SrSi on Ga2AsSb(001) by ML-r²SCAN => energy per unit interface area -0.56 J/m^2
Ca2N/diamond(110) by ML-r²SCAN => energy per unit interface area 3.82 J/m^2
Os on Ga2AsP(110) by ML-r²SCAN => energy per unit interface area 1.81 J/m^2
RhSn2/GaP(001) by ML-r²SCAN => energy per unit interface area 0.97 J/m^2
NbB2/Si(110) by ML-r²SCAN => energy per unit interface area 1.15 J/m^2
LaRh3 on AlAs(001) by ML-r²SCAN => energy per unit interface area -0.24 J/m^2
ZrIr2/AlN(10-10) by ML-r²SCAN => energy per unit interface area 2.00 J/m^2
TiP/ZnO(0001) by ML-r²SCAN => energy per unit interface area -1.66 J/m^2
Rh2Sn/InGaP2(001) by ML-r²SCAN => energy per unit interface area 0.25 J/m^2
Co2Si on 6H-SiC(0001) by ML-r²SCAN => energy per unit interface area 1.97 J/m^2
CaSi on InP(001) by ML-r²SCAN => energy per unit interface area -0.45 J/m^2
BeAu/InAlP2(001) by ML-r²SCAN => energy per unit interface area 0.65 J/m^2
GdB6/Si(111), with S segregation by ML-r²SCAN => energy per unit interface area 0.67 J/m^2
TiAl/AlGaN2(000-1) by ML-r²SCAN => energy per unit interface area -0.69 J/m^2
TaB2/GaP(001) by ML-r²SCAN => energy per unit interface area 1.09 J/m^2
Mg2Au on ZnO(000-1) by ML-r²SCAN => energy per unit interface area -2.82 J/m^2
RhPb2/6H-SiC(000-1) by ML-r²SCAN => energy per unit interface area 1.06 J/m^2
Ni3Sb/AlGaN2(000-1) by ML-r²SCAN => energy per unit interface area 1.89 J/m^2
HfRh on GaN(000-1) by ML-r²SCAN => energy per unit interface area 0.49 J/m^2
CrB on InGaP2(001) by ML-r²SCAN => energy per unit interface area 1.77 J/m^2
LaPt5/ZnSe(001) by ML-r²SCAN => energy per unit interface area 0.34 J/m^2
Cr3Ga/Si(111) by ML-r²SCAN => energy per unit interface area 0.95 J/m^2
NbIr3 on Ge(001) by ML-r²SCAN => energy per unit interface area 1.07 J/m^2
IrSn2/CdS(000-1) by ML-r²SCAN => energy per unit interface area 0.79 J/m^2